Neural-network predictions for possibly hypothetical materials (not first-principles results).

* amorphous Si0.56Sr0.44O1.135N0.284: ML-DFT-r2SCAN (remark: a learned potential made the glass) static relative permittivity 9.7
* amorphous La0.84Ge0.09Si0.07O0.098N0.988: ML-DFT-r2SCAN (remark: a learned potential made the glass) static relative permittivity 27.9
* amorphous 71SiO2-18WO3-11HfO2 (mol%): ML-DFT-r2SCAN (remark: a learned potential made the glass) static relative permittivity 5.41
* amorphous Si0.57Al0.23W0.2O1.415N0.447: ML-DFT-r2SCAN (remark: a learned potential made the glass) static relative permittivity 7.05
* amorphous 87.4ZnO-5.3In2O3-7.4SiO2 (mol%): ML-DFT-r2SCAN (remark: a learned potential made the glass) static relative permittivity 12.1
* amorphous Sn27P7Se66: ML-DFT-r2SCAN (remark: a learned potential made the glass) static relative permittivity 16.4
* amorphous 38HfO2-32TiO2-30MgO (mol%): ML-DFT-r2SCAN (remark: a learned potential made the glass) static relative permittivity 19.5
* amorphous As39Ge12Si10Te39: ML-DFT-r2SCAN (remark: a learned potential made the glass) static relative permittivity 17.4
* amorphous Ge61Se15Te24: ML-DFT-r2SCAN (remark: a learned potential made the glass) static relative permittivity 25.9
* amorphous Ge30Te33Se37: ML-DFT-r2SCAN (remark: a learned potential made the glass) static relative permittivity 14.6
* amorphous Si45As33Se22: ML-DFT-r2SCAN (remark: a learned potential made the glass) static relative permittivity 10.8
* amorphous Fe52Ge32N10P6 oxide: ML-DFT-r2SCAN (remark: a learned potential made the glass) static relative permittivity 9.9
* amorphous As18Sb82: ML-DFT-r2SCAN (remark: a learned potential made the glass) static relative permittivity 35.5
* amorphous 47.3TeO2-21.2Nb2O5-31.5HfO2 (mol%): ML-DFT-r2SCAN (remark: a learned potential made the glass) static relative permittivity 19.7
* amorphous 69.1SnO2-24.5WO3-6.4Al2O3 (mol%): ML-DFT-r2SCAN (remark: a learned potential made the glass) static relative permittivity 13.3
* amorphous Ta38La39Al23 oxide: ML-DFT-r2SCAN (remark: a learned potential made the glass) static relative permittivity 18.7